Formula	Space group	System	Functional	Remark	Result
LiFe₂Pd₃Al₆	#164	-	ML-DFT (PBEsol)	-	resistivity at 300 K 16.9 μΩ cm
Mg2TaVO6	P21/m	-	ML-HSE06 hybrid DFT	-	predicted band gap 2.84 eV
interface of InGaAs (In fraction 0.875) with InGaAs (In fraction 0.25) on a (001) GaAs substrate	-	-	ML-HSE06 + spin-orbit coupling	this method failed a lab check	hole barrier from the first layer into the second 0.20 eV
HfMn3Ni8S16	Pmmn	-	ML-HSE06, on the structure from r²SCANh	-	electronic permittivity in HSE06 11.9
Ba₃MgZn₂	#99	-	ML-DFT (PBEsol)	-	predicted band gap 0.00 eV
Tl₂CoSe₂	#72	-	ML-r²SCAN+rVV10 and HSE06	-	static permittivity 25.9
Ni₁₆Pt₃SeN₁₆	#29	(120) surface	ML-r²SCAN+rVV10	-	surface energy 1.43 J/m²
TlBiTe2	R-3m	carriers: electrons	ML-HSE06 with spin-orbit coupling where it matters, over all directions	-	mean electron mass 0.130 electron masses